A fitted model's guesses for materials that may not exist:

formula & space group & functional & electronic permittivity \\
\hline
BaMo$_2$O$_{13}$Cr$_3$ & P2/c, No. 13 & ML-hybrid DFT (HSE06) & 4.35 \\